Estimates from a network trained on simulations (not calculations):

an ML model of a dielectric-dependent hybrid+SOC run on LaYO3/KTaO3 grown on BiInO3(001) (remark: this method failed a lab check) finished: barrier height for holes going from LaYO3 to KTaO3 = -0.2 eV
an ML model of a learned potential run on a-Si0.52Al0.38Mg0.1O1.71 finished: mass density = 2.5 g/cm^3
ML-r2SCAN+rVV10 run on triclinic C20H10ClFAg2O [P-1] finished: formation energy per atom = 0.0 eV per atom
ML-r2SCAN meta-GGA run on CaAg4P2 [R-3m] finished: formation energy per atom = -0.3 eV per atom
ML-r2SCAN meta-GGA run on Sb3Si/Al2O3 (remark: a learned potential made the glass) finished: unrelaxed W_sep = 0.3 J/m^2
ML-r2SCAN+rVV10 run on amorphous Si64B36 oxynitride with 43% N (remark: a learned potential made the glass) finished: ΔEf = -1.9 eV per atom
ML-r2SCAN+rVV10 run on (011)-oriented monoclinic AlIn6Te4 surface [P21] finished: vacuum work function = 4.3 eV
ML-r2SCAN meta-GGA run on NbIr3 deposited on AlN(10-10) finished: interface energy E_int = 2.8 J/m^2
ML-HSE06 hybrid DFT run on cubic CeThSnGeS8 [F-43m] finished: ε_inf = 7.1
ML-r2SCAN+rVV10 with HSE06 band edges run on Fm-3m Al(111) on R-3m NiCl2(0001) (remark: this method failed a lab check) finished: Ec − EF at the interface = 1.1 eV
ML-r2SCAN meta-GGA run on (201)-oriented monoclinic Sn2InSi2 surface [C2/m] finished: specific surface energy = 0.6 J/m^2
ML-r2SCAN meta-GGA run on (010)-oriented monoclinic Ra3AgO surface [C2] finished: vacuum work function = 2.2 eV
ML-r2SCAN meta-GGA run on hexagonal BaGe3 [P63/mmc] finished: modulus of rigidity = 20 GPa
ML-HSE06+SOC run on In0.1875Al0.8125P/AlAs0.1875Sb0.8125 on GaAs(001) (remark: this method failed a lab check) finished: barrier height for holes going from In0.1875Al0.8125P to AlAs0.1875Sb0.8125 = -1.4 eV
ML-r2SCAN meta-GGA run on amorphous SiO2/HfO2 with an oxide layer of 75% Sm and 25% P (remark: a learned potential made the glass; this method failed a lab check; the HfO2 is largely crystalline) finished: shift in threshold voltage = -0.43 V
ML-r2SCAN meta-GGA run on Mn3Ba/HfO2, with 2 interfacial O atoms per nm² (remark: a learned potential made the glass) finished: unrelaxed W_sep = 2.3 J/m^2
ML-r2SCAN meta-GGA run on IrSi deposited on InGaP2(110) finished: interface energy E_int = 1.2 J/m^2
ML-r2SCAN+rVV10 with HSE06 band edges run on cubic LaSb(100) on a cubic In2O3(100) substrate (remark: this method failed a lab check) finished: Ec − EF at the interface = -0.4 eV
ML-r2SCAN meta-GGA run on (100)-oriented monoclinic NaAl5ON5H surface [C2/m] finished: ionisation energy = 2.8 eV
ML-HSE06 hybrid DFT run on monoclinic Ra6Bi2O11 [C2/c] finished: predicted energy band gap = 2.7 eV
ML-HSE06+SOC run on GaAs1−xSbx (x = 0.75)/In0.8125Ga0.1875As0.6875P0.3125 grown on GaAs(001) (remark: this method failed a lab check) finished: barrier height for electrons going from GaAs0.25Sb0.75 to In0.8125Ga0.1875As0.6875P0.3125 = -0.6 eV
ML-r2SCAN meta-GGA run on orthorhombic RbCaTi6N9 [Imm2] finished: compression modulus = 136 GPa
ML-r2SCAN meta-GGA run on HgGa2S4 [Fddd], (211) surface finished: ionisation energy = 6.3 eV
ML-r2SCAN+rVV10 run on monoclinic Ag2ZnSnSe3S [Cm], Va_Se^{0}, Se-rich conditions finished: formation enthalpy = 1.6 eV